Surrogate-model predictions

Al2O3 (R-3c), Ba hopping between interstitial positions, corundum, doubly positive by ML-predicted DFT-r2SCAN -> migration barrier 3.35 eV
3C-SiC (F-43m), Be on Si's site next to vanadium (V, which isn't a vacancy) on C's site by estimated DFT-HSE06 -> association energy (isolated defects minus complex) for Be_Si^{0} + vanadium_C^{+} → (Be_Si-vanadium_C)^{+} 2.78 eV
ordered Hf0.5Zr0.5O2 (Pc), Sr incorporated on the Zr sublattice adjacent to Na in an interstitial position (Sr_Zr–Na_i), ordered mixed crystal by ML-predicted DFT-HSE06 (remark: shallow levels aren't counted) -> E(2+/+) - E_VBM 0.5 eV
AlN, S incorporated on the N sublattice adjacent to Y incorporated on the Al sublattice (S_N–Y_Al) by ML-DFT-HSE06 -> association energy (isolated defects minus complex) for S_N^{+} + Y_Al^{0} → (S_N-Y_Al)^{+} -0.08 eV
InGaZnO4 (P2/m), P hopping between interstitial positions, ordered crystalline, singly negative by ML-DFT-r2SCAN -> migration barrier 1.02 eV
monoclinic HfO2, Mn incorporated on the Hf sublattice adjacent to Sc incorporated on the Hf sublattice (Mn_Hf–Sc_Hf) by ML-DFT-HSE06 -> association energy (isolated defects minus complex) for Mn_Hf^{2+} + Sc_Hf^{0} → (Mn_Hf-Sc_Hf)^{2+} 0.3 eV
A-type La2O3, Cd incorporated on the La sublattice adjacent to F in an interstitial position (Cd_La–F_i) by ML-estimated DFT-HSE06 -> association energy (isolated defects minus complex) for Cd_La^{-} + F_i^{-} → (Cd_La-F_i)^{2-} 0.19 eV
2H-MoS2 (P6_3/mmc), Sn incorporated on the Mo sublattice adjacent to N in an interstitial position (Sn_Mo–N_i) by estimated DFT-HSE06 (remark: shallow levels aren't counted) -> E(0/-) - E_VBM 0.35 eV
beta-Si3N4 (P63/m), Mg on Si's site next to Zr on Si's site by ML-predicted DFT-HSE06 -> association energy (isolated defects minus complex) for EF at midgap 0.06 eV
GaN, P incorporated on the N sublattice adjacent to Te incorporated on the N sublattice (P_N–Te_N) by ML-predicted DFT-HSE06 -> association energy (isolated defects minus complex) for P_N^{+} + Te_N^{2+} → (P_N-Te_N)^{3+} 0.67 eV
ZnO, Bi hopping between interstitial positions, triply positive by ML-DFT-HSE06 -> migration barrier 1.25 eV
Si, V_Si-mediated Sn_Si diffusion, doubly negative by ML-predicted DFT-HSE06 -> migration barrier 1.58 eV
α-quartz SiO2 (P3_221), Sc incorporated on the Si sublattice adjacent to an O vacancy (Sc_Si–V_O) by estimated DFT-HSE06 (remark: shallow levels aren't counted) -> E(+/-) - E_VBM 4.2 eV
zinc-blende SiGe (F-43m), C on Si's site next to H on Si's site, an ordered alloy by surrogate DFT-HSE06 (remark: shallow levels aren't counted) -> E(2-/3-) - E_VBM 0.91 eV
zinc-blende GaAs (F-43m), vacancy of Ga next to interstitial Fe by surrogate DFT-HSE06 -> association energy (isolated defects minus complex) for EF at the CBM 1.09 eV
AlAs, Ga hopping between interstitial positions, singly positive by estimated DFT-r2SCAN -> migration barrier 1.2 eV
HfSiO4 (I41/amd), P on O's site next to Sr on Si's site by ML-predicted DFT-HSE06 -> association energy (isolated defects minus complex) for P_O^{0} + Sr_Si^{2-} → (P_O-Sr_Si)^{2-} 0.75 eV
2H-WSe2 (P63/mmc), Ag on W's site next to Ga on Se's site by surrogate DFT-HSE06 -> association energy (isolated defects minus complex) for Ag_W^{0} + Ga_Se^{+} → (Ag_W-Ga_Se)^{+} 1.09 eV
ZnSe, Cl incorporated on the Se sublattice adjacent to P incorporated on the Zn sublattice (Cl_Se–P_Zn) by ML-DFT-HSE06 -> association energy (isolated defects minus complex) for neutral pair from neutral constituents 1.8 eV
anatase TiO2 (I4_1/amd), La incorporated on the Ti sublattice adjacent to Mg incorporated on the Ti sublattice (La_Ti–Mg_Ti) by ML-DFT-HSE06 -> association energy (isolated defects minus complex) for La_Ti^{+} + Mg_Ti^{0} → (La_Ti-Mg_Ti)^{+} 0.74 eV
Ga2O3 (C2/m), Sb hopping between interstitial positions, β-phase, singly positive by surrogate DFT-HSE06 -> migration barrier 0.55 eV
cubic diamond (C), substitutional Cl impurity adjacent to Cu in an interstitial position (Cl_C–Cu_i) by estimated DFT-HSE06 -> association energy (isolated defects minus complex) for neutral pair from neutral constituents 3.27 eV
ZnTe, Sc incorporated on the Zn sublattice adjacent to a Te vacancy (Sc_Zn–V_Te) by ML-predicted DFT-HSE06 -> association energy (isolated defects minus complex) for Sc_Zn^{+} + V_Te^{0} → (Sc_Zn-V_Te)^{+} 0.51 eV
baddeleyite (ZrO2), Re incorporated on the Zr sublattice adjacent to W incorporated on the Zr sublattice (Re_Zr–W_Zr) by surrogate DFT-HSE06 -> association energy (isolated defects minus complex) for Fermi level at the host's own trapped hole's level -0.85 eV
tetragonal GeO2, Ca incorporated on the Ge sublattice adjacent to N in an interstitial position (Ca_Ge–N_i) by ML-estimated DFT-HSE06 -> association energy (isolated defects minus complex) for EF at midgap 1.56 eV
zircon-type ZrSiO4, Ga incorporated on the Zr sublattice adjacent to La incorporated on the Zr sublattice (Ga_Zr–La_Zr) by ML-predicted DFT-HSE06 -> association energy (isolated defects minus complex) for EF at midgap -0.05 eV
Au (Fm-3m), Re migration by the vacancy mechanism, fcc, on Au's site, paired with a vacancy of Au by ML-estimated DFT-r2SCAN -> migration barrier 0.72 eV
LaAlO3 (R-3c), Sb hopping between interstitial positions, rhombohedral, singly positive by surrogate DFT-r2SCAN -> migration barrier 1.12 eV
Si2N2O (Cmc2_1), N vacancy adjacent to a N vacancy (V_N–V_N) by ML-predicted DFT-HSE06 (remark: shallow levels aren't counted) -> E(0/-) - E_VBM 3.83 eV
h-BN (P63/mmc), K on B's site next to interstitial Cr by ML-estimated DFT-HSE06 (remark: shallow levels aren't counted) -> E(-/2-) - E_VBM 5.42 eV
Cu2O (Pn-3m), Sn hopping between interstitial positions, cuprite, net charge 0 by estimated DFT-HSE06 -> migration barrier 0.58 eV